To the reader: each result here is what a machine-learned model estimates the named functional would give, not a calculation or measurement. Some random noise has been added.

Our surrogate HSE06 estimate of the binding energy (cost of moving the two defects far apart, all species neutral) for an extra Mn atom between lattice sites and Ba on the Si sublattice in adjacent positions in the 3C-SiC lattice is 3.1 eV.
Modelling silicon containing a single H interstitial attached to a vacancy decorated with three Bi on adjacent substitutional sites with surrogate HSE06, one finds that the capture energy (drop in energy on adding one neutral interstitial to the neutral cluster) is 2.69 eV.
For interstitial Ni in the interfacial region of Ni2Si/Ge(110) (remark: an idealized interface), we find the surrogate r2SCAN interfacial dopant segregation energy to be about -1.7 eV.
The predicted dopant segregation energy for the NiSi2/Ge(111) interface with substitutional Sn (remark: an idealized interface), using surrogate r2SCAN, is about -0.51 eV.
Modelling the vacancy-dopant cluster MgV in Si (Fd-3m) after capturing a single Ti interstitial with surrogate HSE06, one finds that the sequential binding energy (energy with which the preformed neutral cluster holds one further neutral interstitial) is 2.2 eV.
Within surrogate r2SCAN, the interface segregation energy (referenced to the dopant inside the semiconductor, negative if the best interface site attracts it) for the In/Si(110) interface with an extra Cr atom between lattice sites (remark: an idealized interface) comes to -0.8 eV.
Note on the Ta_i defect added to a cluster of two C substituted next to a vacancy in Ge: attachment energy (one extra neutral interstitial joining a neutral cluster, positive if bound) with surrogate HSE06 is 5.50 eV.
[surrogate r2SCAN+rVV10] The relaxed adhesion energy (work per area to split the interface, minimized over which surface keeps the impurity) for the Ir(001)/rhombohedral perovskite-type LaAlO3(11-20) junction incorporating O at a dose of 1.2e15 cm^-2 (remark: this method failed a lab check: a work of adhesion's change between two substrates) is 0.9 J/m².
The short answer is that the surrogate HSE06 neutral complex binding energy for InGaZnO4 containing As at a site normally held by O and a single Na atom replacing Zn as nearest neighbours is about 1.0 eV.
